Formula & Symmetry & System & Theory & Surface energy [J m⁻²] \\
\hline
Sb5Tl4 & Cmce & (010) surface & ML-DFT (r2SCAN) & 0.23 \\
Th5Rh2 & C2/c & (110) surface & ML-DFT (r2SCAN) & 1.28 \\
CaCd2Te2S & Imm2 & (010) surface & ML-r²SCAN+rVV10 & 0.39 \\
Al$_5$Pt$_3$Sr & Cmcm, #63 & (010) facet & ML-r²SCAN+rVV10 & 1.44 \\